| compound | space group | system | functional | remark | result |
|---|---|---|---|---|---|
| Bi2 Cu1 O6 Sb1 | P2<sub>1</sub>/c, #14 | fluorine incorporated on the oxygen sublattice, in the growth that favours it most | ML-r²SCAN with HSE06 band edges | further charges may be stable | ΔH<sub>f</sub> (E<sub>F</sub> = E<sub>VBM</sub> + E<sub>g</sub>/2) 0.82 eV |
| ZnSnN2 | I-42d | Zn vacancy, in the growth that favours it most | ML-r²SCAN+rVV10 with HSE06 band edges | further charges may be stable | ΔH<sub>f</sub> (E<sub>F</sub> = E<sub>VBM</sub> + E<sub>g</sub>/2) 4.59 eV |
| Cd1 K1 Sb1 | P4/nmm, #129 | indium incorporated on the cadmium sublattice, in the growth that favours it most | ML-r²SCAN+rVV10 with HSE06 band edges | further charges may be stable | ΔH<sub>f</sub> (E<sub>F</sub> = E<sub>VBM</sub> + E<sub>g</sub>/2) 0.09 eV |
| Cr3 Mg2 S8 Y1 | R-3m, #166 | yttrium-on-chromium antisite, in the growth that favours it most | ML-r²SCAN+rVV10 with HSE06 band edges | further charges may be stable | ΔH<sub>f</sub> (E<sub>F</sub> = E<sub>VBM</sub> + E<sub>g</sub>/2) 0.55 eV |
| olivine-type Ca<sub>2</sub>GeO<sub>4</sub> | - | carbon at an interstitial site | an ML model of the study of a defect (r²SCAN, against HSE06's band edges) | further charges may be stable | E<sub>form</sub> (mid-gap Fermi level, growth conditions favoring the defect) 4.02 eV |
| KPdF4 | P2 | Al on Pd's site | an ML model of the study of a defect (r²SCAN+rVV10, against HSE06's band edges, with one trapped carrier's self-interaction removed) | further charges may be stable | E<sub>form</sub> (mid-gap Fermi level, growth conditions favoring the defect) 1.06 eV |
| N4 Sc1 Ta1 Zn2 | Pbca, #61 | vacant nitrogen site | an ML model of the study of a defect (r²SCAN, against HSE06's band edges) | further charges may be stable | E<sub>form</sub> (mid-gap Fermi level, growth conditions favoring the defect) 1.83 eV |
| As2 Bi4 S3 | P-3m1, #164 | oxygen at an interstitial site | an ML model of the study of a defect (r²SCAN+rVV10, against HSE06's band edges) | further charges may be stable | E<sub>form</sub> (mid-gap Fermi level, growth conditions favoring the defect) 0.97 eV |
| C1 Se1 Te2 W1 | R3m, #160 | phosphorus at an interstitial site | an ML model of the study of a defect (r²SCAN+rVV10, against HSE06's band edges) | further charges may be stable | E<sub>form</sub> (mid-gap Fermi level, growth conditions favoring the defect) 3.34 eV |
| Cd2 In3 Rb3 S13 Se2 Zn7 | P1, #1 | arsenic incorporated on the sulfur sublattice | an ML model of the study of a defect (r²SCAN, against HSE06's band edges) | further charges may be stable | E<sub>form</sub> (mid-gap Fermi level, growth conditions favoring the defect) 0.98 eV |
| Cd1 S1 | F-43m, #216 | fluorine incorporated on the sulfur sublattice, in the growth that favours it most | ML-r²SCAN with HSE06 band edges | further charges may be stable | ΔH<sub>f</sub> (E<sub>F</sub> = E<sub>VBM</sub> + E<sub>g</sub>/2) 0.42 eV |
| Cs1 H1 O8 V2 Zn2 | P-1, #2 | oxygen self-interstitial, in the growth that favours it most | ML-r²SCAN with HSE06 band edges | further charges may be stable | ΔH<sub>f</sub> (E<sub>F</sub> = E<sub>VBM</sub> + E<sub>g</sub>/2) 2.03 eV |
| ordered Sn<sub>0.125</sub>Ge<sub>0.875</sub>O | R3m, #160 | vacant oxygen site, in the growth that favours it most | ML-r²SCAN+rVV10 with HSE06 band edges | further charges may be stable | ΔH<sub>f</sub> (E<sub>F</sub> = E<sub>VBM</sub> + E<sub>g</sub>/2) 1.36 eV |
| Ga2Te2S | R-3m | interstitial Li | an ML model of the study of a defect (r²SCAN+rVV10, against HSE06's band edges) | further charges may be stable | E<sub>form</sub> (mid-gap Fermi level, growth conditions favoring the defect) 0.23 eV |
| HgGa4As4S | R3m | Br on S's site, in the growth that favours it most | ML-r²SCAN with HSE06 band edges | further charges may be stable | ΔH<sub>f</sub> (E<sub>F</sub> = E<sub>VBM</sub> + E<sub>g</sub>/2) 0.58 eV |
| InAl3As4 | P-43m | interstitial H, in the growth that favours it most | ML-r²SCAN with HSE06 band edges | further charges may be stable | ΔH<sub>f</sub> (E<sub>F</sub> = E<sub>VBM</sub> + E<sub>g</sub>/2) 1.97 eV |
| K2MgBe2Se4 | Pbca | interstitial Mo, in the growth that favours it most | ML-r²SCAN+rVV10 with HSE06 band edges | further charges may be stable | ΔH<sub>f</sub> (E<sub>F</sub> = E<sub>VBM</sub> + E<sub>g</sub>/2) 3.45 eV |
| Li1 Na9 Nb2 Si2 Te12 | Pnma, #62 | sodium-on-lithium antisite, in the growth that favours it most | ML-r²SCAN with HSE06 band edges | further charges may be stable | ΔH<sub>f</sub> (E<sub>F</sub> = E<sub>VBM</sub> + E<sub>g</sub>/2) 0.05 eV |
| Ga1 Nb1 O4 | C2/m, #12 | magnesium incorporated on the gallium sublattice, in the growth that favours it most | ML-r²SCAN with HSE06 band edges | further charges may be stable | ΔH<sub>f</sub> (E<sub>F</sub> = E<sub>VBM</sub> + E<sub>g</sub>/2) 0.70 eV |
| P1 Rh1 Sb1 | P2<sub>1</sub>/c, #14 | nitrogen incorporated on the phosphorus sublattice, in the growth that favours it most | ML-r²SCAN with HSE06 band edges | further charges may be stable | ΔH<sub>f</sub> (E<sub>F</sub> = E<sub>VBM</sub> + E<sub>g</sub>/2) 3.18 eV |
| Ba2 Ga6 O11 | Pnnm, #58 | fluorine incorporated on the oxygen sublattice, in the growth that favours it most | ML-r²SCAN with HSE06 band edges | further charges may be stable | ΔH<sub>f</sub> (E<sub>F</sub> = E<sub>VBM</sub> + E<sub>g</sub>/2) -0.17 eV |
| KCa4(AlO3)3 | Ama2 | La on Ca's site, in the growth that favours it most | ML-r²SCAN with HSE06 band edges | further charges may be stable | ΔH<sub>f</sub> (E<sub>F</sub> = E<sub>VBM</sub> + E<sub>g</sub>/2) -1.01 eV |
| Ag2CdSnO2Te2 | C2 | interstitial Al | an ML model of the study of a defect (r²SCAN+rVV10, against HSE06's band edges) | further charges may be stable | E<sub>form</sub> (mid-gap Fermi level, growth conditions favoring the defect) 4.11 eV |
| ordered In<sub>0.5</sub>Al<sub>0.5</sub>P | P-4m2, #115 | magnesium incorporated on the indium sublattice | an ML model of the study of a defect (r²SCAN, against HSE06's band edges) | further charges may be stable | E<sub>form</sub> (mid-gap Fermi level, growth conditions favoring the defect) 0.27 eV |